Estimated by a model fitted to DFT

tetragonal BaHBr(001)/cubic KCl(110) | ML-predicted r²SCAN+rVV10 | work of separation 0.22 J m-2
rhombohedral Bi2Te3(0001)/rhombohedral RbLaSe2(0001) | ML-predicted r²SCAN+rVV10 | work of separation 0.24 J m-2
AgMg(110)/PdSi(011) (MnP type) | ML-predicted r²SCAN+rVV10 (remark: this method has passed no lab check, and failed one on pairs that react) | work of separation 2.25 J m-2
orthorhombic YSi(001)/tetragonal Ba2ZnN2(001) | ML-predicted r²SCAN+rVV10 (remark: this method failed a lab check: work of separation) | work of separation 1.31 J m-2
I4/mcm Mo5Si3(110) on I4/mmm Mn2Au(110) | ML-predicted r²SCAN+rVV10 | work of separation 3.27 J m-2
trigonal BaMg2P2(10-11)/hexagonal SrAgP(10-10) | ML-predicted r²SCAN+rVV10 | work of separation 0.83 J m-2
Cu(111)/Li2CO3(001) (zabuyelite type) | ML-predicted r²SCAN+rVV10 (remark: this method failed a lab check: a work of adhesion's change between two substrates) | work of separation 0.41 J m-2
hexagonal Tm(10-10)/orthorhombic ZrSi2(010) | ML-predicted r²SCAN+rVV10 | work of separation 3.6 J m-2